Rough figures, taken from calculations and perturbed at random.

Our approximate r2SCAN estimate of the ΔE_seg (In0.25Ga0.75As bulk → interface) for Be incorporated on Ga or In sites at the In0.25Ga0.75As/GaAs(001) heterojunction interface (0.78×10¹⁴ per cm²) is about 0.0 eV.
The approximate r2SCAN pairing energy (> 0 is attractive) for (Ga_{Hf}-Ti_{Hf})[2+] formed from Ga_{Hf}[+] + Ti_{Hf}[+] for the (Ga_{Hf}–Ti_{Hf}) defect complex in monoclinic ordered Hf0.5Zr0.5O2 (Pc, No. 7, an ordered alloy) (remark: the host may rearrange around Ga_Hf–Ti_Hf(+2); the host may rearrange around Ga_Hf(+1)) is about 0.03 eV.
Note that the approximate HSE06 pairing energy (> 0 is attractive) for neutral pair from neutral constituents for the (C_{As}–Va_{Al}) defect complex in zinc-blende aluminum arsenide (F-43m, No. 216) (remark: C_As–v_Al(0) can rearrange into a lower defect; C_As–v_Al can rearrange into a lower defect; v_Al can rearrange into a lower defect) is about 0.14 eV.
Approximate r2SCAN puts the upper bound for the barrier height of long-range 3-D migration for Fe_{i} migration in rutile germania (q = +2) (remark: At the highest saddle the closed shell isn't the lowest electronic state; If the spin changes on the way, to 4 unpaired electrons, the barrier in r2SCAN could be as low as 0.62 eV; If the spin changes on the way, to 2 unpaired electrons, the barrier in r2SCAN in the smaller cell could be as low as 1.18 eV) at about 3.06 eV.
For reference, the approximate HSE06 (Ansatz, unrelaxed, k points: 2) change in n-type Schottky barrier height for substitutional B on Ge site 2 of plane 3, with 4 Ge nearest neighbors, in sample 1 of an amorphous Ti0.50Ge0.50 contact to Ge is 0.51 eV.
Method: approximate r2SCAN with hybrid band edges; property: VBM of 4H-SiC relative to La0.8Al0.2O1.29N0.14; structure: La0.8Al0.2O1.29N0.14 on a 4H-SiC substrate (remark: a learned potential made the glass); value: 0.98 eV.
The approximate r2SCAN+rVV10 with HSE06 band edges number for the CBM of Cu2WS4 relative to PbFI of Cu2WS4 on PbFI is 0.2 eV.
Note that the approximate PBE0 acceptor ionization energy (0/-) for the (C_{O}–Mg_{Si}) defect complex in alpha-quartz silicon dioxide (P3221, No. 154) is 5.4 eV.
The segregation energy per defect for a Σ5(310) boundary in molybdenum with C in interstice 1, O in interstice 3 and another C replacing the tightly packed host atom, according to approximate r2SCAN, is -1.58 eV.
For Cu migration by the vacancy mechanism in Pt (Fm-3m, fcc, on Pt's site, paired with a vacancy of Pt), approximate r2SCAN gives the vacancy–solute binding energy (positive values indicate attraction) as about -0.02 eV.
Here the metastable donor ionization energy (+/0) for the (Ba_{Hf}–Li_{i}) defect complex in monoclinic hafnia (P21/c, No. 14) (remark: the host may rearrange around Ba_Hf–Li_i(+1)) is given by approximate HSE06 as about 4.8 eV.
The CBM of LaSF relative to Cu2ZnSiTe4 obtained with approximate r2SCAN+rVV10 with HSE06 band edges for LaSF(001) on Cu2ZnSiTe4(001) is about -0.54 eV.
With the approximate r2SCAN (Ansatz, on a learned potential's structure, mesh ang: 32) functional, the segregation energy per defect for a Σ5(310) grain boundary in Cu, second form, with C in hole 2 works out to about -0.4 eV.
Turning to crystalline Pt3Nb/HfO2, with 7 interfacial O atoms per nm² (remark: a learned potential made the glass), the approximate r2SCAN unrelaxed work of adhesion amounts to about 3.70 J m-2.
In this work, the partitioning energy (bulk In0.25Ga0.75As minus bulk GaAs) for Be in place of Ga or In at the interface of In0.25Ga0.75As on GaAs(001) (1.56×10¹⁴ per cm²) at the approximate r2SCAN level is -0.1 eV.
